Values estimated by a neural network for real and hypothetical materials:

[ML-r²SCAN with HSE06 band edges] Nb3Rh on Ge(110) (remark: this method failed a lab check): Schottky barrier Φ_n = 0.5 eV
[ML-r²SCAN with HSE06 band edges] film of Ti2Pd on Si (111), with segregated Zn (remark: this method failed a lab check): Schottky barrier Φ_n = 0.4 eV
[ML-r²SCAN with HSE06 band edges] Rh3Se8 on Si(001), with segregated Sb (remark: this method failed a lab check): Schottky barrier Φ_n = 0.3 eV
[ML-r²SCAN with HSE06 band edges] film of TaB on GaP (110) (remark: this method failed a lab check): Schottky barrier Φ_n = 1.1 eV
[ML-r²SCAN with HSE06 band edges] film of Au3In on BP (001) (remark: this method failed a lab check): Schottky barrier Φ_n = 1.2 eV
[ML-r²SCAN with HSE06 band edges] film of Be4B on ZnO (0001) (remark: this method failed a lab check): Schottky barrier Φ_n = -0.9 eV
[ML-r²SCAN with HSE06 band edges] film of NbO on diamond (100) (remark: this method failed a lab check): Schottky barrier Φ_n = 4.1 eV
[ML-r²SCAN with HSE06 band edges] film of PtIn2 on BeTe (110) (remark: this method failed a lab check): Schottky barrier Φ_n = 1.8 eV
[ML-r²SCAN with HSE06 band edges] film of Rh3Te2 on 4H-SiC (000-1) (remark: this method failed a lab check): Schottky barrier Φ_n = 1.3 eV
[ML-r²SCAN with HSE06 band edges] film of TaMoN on AlGaN2 (000-1) (remark: this method failed a lab check): Schottky barrier Φ_n = 1.9 eV
[ML-r²SCAN with HSE06 band edges] film of NbZn3 on InGaP2 (001) (remark: this method failed a lab check): Schottky barrier Φ_n = 0.8 eV
[ML-r²SCAN with HSE06 band edges] VIr on AlN(10-10) (remark: this method failed a lab check): Schottky barrier Φ_n = 2.8 eV
[ML-r²SCAN with HSE06 band edges] film of Be5Au on SiGe (100) (remark: this method failed a lab check): Schottky barrier Φ_n = 0.8 eV
[ML-r²SCAN with HSE06 band edges] film of VSi2 on AlN (10-10) (remark: this method failed a lab check): Schottky barrier Φ_n = 2.3 eV
[ML-r²SCAN with HSE06 band edges] film of Ta2Ni on GaN (10-10) (remark: this method failed a lab check): Schottky barrier Φ_n = 0.7 eV
[ML-r²SCAN with HSE06 band edges] film of TaPt3 on ZnTe (110) (remark: this method failed a lab check): Schottky barrier Φ_n = 1.1 eV